Surrogate-model predictions

* SrF₂(111) [Fm3̄m] on top of GdNbO₄(010) [C2/c]: ML-predicted r²SCAN+rVV10 work of separation 0.99 J/m2
* RhTe(101̄1) [P6₃/mmc] on top of NiB(111) [Cmcm]: ML-predicted r²SCAN+rVV10 work of separation 2.46 J/m2
* Fm-3m NaI(110) on I-42d ZnGeP2(110): ML-predicted r²SCAN+rVV10 work of separation 0.33 J/m2
* Fm-3m NdSe(100) on I4/mmm Ca4Sb2O(001): ML-predicted r²SCAN+rVV10 (remark: this method failed a lab check: work of separation) work of separation 0.59 J/m2